Neural-network predictions for real and hypothetical materials.

crystal	symmetry	method	formation energy [eV/atom]
monoclinic Ba₂CaPd₂S₈Sn	C2/m, no. 12	ML-DFT-r2SCAN	-1.28